{"formula": "amorphous hafnium tungsten oxide (Hf0.73W0.27O2.27)", "xc": "ML-r2SCAN with HSE06's shift", "remark": "a learned potential made the glass; this method failed a lab check", "estimated optical band gap (Tauc) [eV]": 4.15}
{"formula": "amorphous Ge40S29Te23Se8", "xc": "ML-r2SCAN with HSE06's shift", "remark": "a learned potential made the glass; this method failed a lab check", "estimated optical band gap (Tauc) [eV]": 0.88}
{"formula": "amorphous SiAlON (27.5 at.% Si, 12.4 at.% Al, 33.1 at.% O and 27 at.% N)", "xc": "ML-r2SCAN with HSE06's shift", "remark": "a learned potential made the glass; this method failed a lab check", "estimated optical band gap (Tauc) [eV]": 5.26}
{"formula": "amorphous zirconium lanthanum hafnium oxide (Zr0.66La0.25Hf0.09O1.875)", "xc": "ML-r2SCAN with HSE06's shift", "remark": "a learned potential made the glass; this method failed a lab check", "estimated optical band gap (Tauc) [eV]": 5.19}
{"formula": "amorphous S-P-Se-Ge (24 at.% P, 24 at.% Se and 18 at.% Ge, balance S)", "xc": "ML-r2SCAN with HSE06's shift", "remark": "a learned potential made the glass; this method failed a lab check", "estimated optical band gap (Tauc) [eV]": 2.02}
{"formula": "amorphous Ta70Si23Sr7 oxide", "xc": "ML-r2SCAN with HSE06's shift", "remark": "a learned potential made the glass; this method failed a lab check", "estimated optical band gap (Tauc) [eV]": 4.84}
{"formula": "amorphous Se-P-Ge-Sn (24 at.% P, 13 at.% Ge and 6 at.% Sn, balance Se)", "xc": "ML-r2SCAN with HSE06's shift", "remark": "a learned potential made the glass; this method failed a lab check", "estimated optical band gap (Tauc) [eV]": 1.51}
{"formula": "amorphous Se-Hf-Te (17 at.% Hf and 13 at.% Te, balance Se)", "xc": "ML-r2SCAN with HSE06's shift", "remark": "a learned potential made the glass; this method failed a lab check", "estimated optical band gap (Tauc) [eV]": 1.32}
{"formula": "amorphous hafnium titanium phosphorus tantalum oxide (Hf0.53Ti0.19P0.18Ta0.1O2.14)", "xc": "ML-r2SCAN with HSE06's shift", "remark": "a learned potential made the glass; this method failed a lab check", "estimated optical band gap (Tauc) [eV]": 4.40}
{"formula": "amorphous hafnium zirconium yttrium titanium oxide (Hf0.6Zr0.17Y0.14Ti0.09O1.93)", "xc": "ML-r2SCAN with HSE06's shift", "remark": "a learned potential made the glass; this method failed a lab check", "estimated optical band gap (Tauc) [eV]": 4.52}
{"formula": "amorphous Si51Sr33Nb16 oxide", "xc": "ML-r2SCAN with HSE06's shift", "remark": "a learned potential made the glass; this method failed a lab check", "estimated optical band gap (Tauc) [eV]": 4.78}
{"formula": "amorphous tantalum zirconium oxide (Ta0.68Zr0.32O2.34)", "xc": "ML-r2SCAN with HSE06's shift", "remark": "a learned potential made the glass; this method failed a lab check", "estimated optical band gap (Tauc) [eV]": 4.72}
{"formula": "amorphous Nb-Ge-Se (38 at.% Ge and 8 at.% Se, balance Nb)", "xc": "ML-r2SCAN with HSE06's shift", "remark": "a learned potential made the glass; this method failed a lab check", "estimated optical band gap (Tauc) [eV]": 2.59}
{"formula": "amorphous tungsten tellurium oxide (W0.58Te0.42O2.58)", "xc": "ML-r2SCAN with HSE06's shift", "remark": "a learned potential made the glass; this method failed a lab check", "estimated optical band gap (Tauc) [eV]": 3.68}
{"formula": "amorphous As-Sb-S-Te (32 at.% Sb, 14 at.% S and 5 at.% Te, balance As)", "xc": "ML-r2SCAN with HSE06's shift", "remark": "a learned potential made the glass; this method failed a lab check", "estimated optical band gap (Tauc) [eV]": 0.50}
{"formula": "amorphous Se-Te-As-S (16 at.% Te, 12 at.% As and 4 at.% S, balance Se)", "xc": "ML-r2SCAN with HSE06's shift", "remark": "a learned potential made the glass; this method failed a lab check", "estimated optical band gap (Tauc) [eV]": 1.14}
{"formula": "amorphous HfSiScON (25.3 at.% Hf, 7.1 at.% Si, 3.2 at.% Sc, 53.4 at.% O and 10.9 at.% N)", "xc": "ML-r2SCAN with HSE06's shift", "remark": "a learned potential made the glass; this method failed a lab check", "estimated optical band gap (Tauc) [eV]": 4.31}
{"formula": "amorphous SiAlCaON (25.5 at.% Si, 8.5 at.% Al, 6.5 at.% Ca, 38.1 at.% O and 21.4 at.% N)", "xc": "ML-r2SCAN with HSE06's shift", "remark": "a learned potential made the glass; this method failed a lab check", "estimated optical band gap (Tauc) [eV]": 5.36}
{"formula": "Ba0.65La0.35Ox glass", "xc": "ML-r2SCAN with HSE06's shift", "remark": "a learned potential made the glass; this method failed a lab check", "estimated optical band gap (Tauc) [eV]": 3.91}
{"formula": "amorphous Te-Sb-Ca-Ag (26 at.% Sb, 19 at.% Ca and 10 at.% Ag, balance Te)", "xc": "ML-r2SCAN with HSE06's shift", "remark": "a learned potential made the glass; this method failed a lab check", "estimated optical band gap (Tauc) [eV]": 1.00}
{"formula": "amorphous BAlON (24.2 at.% B, 18.2 at.% Al, 45.5 at.% O and 12.1 at.% N)", "xc": "ML-r2SCAN with HSE06's shift", "remark": "a learned potential made the glass; this method failed a lab check", "estimated optical band gap (Tauc) [eV]": 5.59}
{"formula": "amorphous indium tungsten aluminum niobium oxide (In0.56W0.18Al0.15Nb0.11O1.88)", "xc": "ML-r2SCAN with HSE06's shift", "remark": "a learned potential made the glass; this method failed a lab check", "estimated optical band gap (Tauc) [eV]": 3.78}
{"formula": "amorphous Ge-Se (36 at.% Se, balance Ge)", "xc": "ML-r2SCAN with HSE06's shift", "remark": "a learned potential made the glass; this method failed a lab check", "estimated optical band gap (Tauc) [eV]": 0.54}
{"formula": "amorphous Te-S-Ge (23 at.% S and 21 at.% Ge, balance Te)", "xc": "ML-r2SCAN with HSE06's shift", "remark": "a learned potential made the glass; this method failed a lab check", "estimated optical band gap (Tauc) [eV]": 0.79}